crystal, symmetry, system, functional, result
Nb2Rh4Al3 intermetallic, "C2/m, No. 12", "neutral Rh-site vacancy (V_Rh), rhodium chemical potential at its upper limit", ML-DFT-r2SCAN, defect formation energy 2.30 eV
RhBi2 on AlSb(110), -, -, ML-DFT-r2SCAN, interface energy E_int 0.45 J/m²